# Machine-learning estimates (not calculations)

## As<sub>2</sub>Mo<sub>2</sub>O<sub>9</sub> [Cc, #9]
ML-DFT (r2SCAN) results
B/G: 1.48

## La<sub>2</sub>Ga<sub>2</sub>In intermetallic [Cmcm, #63]
ML-DFT (r2SCAN) results
B/G: 1.58

## Cu16Mo3Pd8 [I-4m2]
ML-DFT (r2SCAN) results
B/G: 2.99

## Ba2Ca3Sn2S7 [Immm]
ML-DFT (r2SCAN) results
B/G: 1.68

## NaBi3Ge5O14(SO4) [P1]
ML-DFT (r2SCAN) results
B/G: 1.87

## Ti<sub>2</sub>VS<sub>4</sub> (titanium vanadium sulfide) [Cm, #8]
ML-DFT (r2SCAN) results
B/G: 1.38

## Ba2MgAsP [P21/m]
ML-r²SCAN+rVV10 results
B/G: 1.84

## Cu<sub>3</sub>MnIn<sub>2</sub>Se<sub>6</sub> (copper manganese indium selenide) [C2/m, #12]
ML-DFT (r2SCAN) results
B/G: 2.95

## Ba<sub>9</sub>Sr<sub>4</sub>Ca<sub>4</sub>Mg intermetallic [C2/m, #12]
ML-DFT (r2SCAN) results
B/G: 1.78

## Ba<sub>4</sub>Ti<sub>4</sub>O<sub>11</sub> (barium titanium oxide) [Cmmm, #65]
ML-DFT (r2SCAN) results
B/G: 1.79

## Ca4GeN4 [P-1]
ML-DFT (r2SCAN) results
B/G: 2.00

## SrRh intermetallic [C2/m, #12]
ML-DFT (r2SCAN) results
B/G: 2.18

## La<sub>2</sub>Cu<sub>2</sub>In intermetallic [P4/mbm, #127]
ML-DFT (r2SCAN) results
B/G: 2.79

## niobium diantimonide [C2/m, #12]
ML-DFT (r2SCAN) results
B/G: 1.44

## C<sub>7</sub>H<sub>7</sub>NO<sub>5</sub>S [P-1, #2]
ML-DFT (r2SCAN) results
B/G: 2.26

## Pb4O3 [P-43m]
ML-r²SCAN+rVV10 results
B/G: 3.08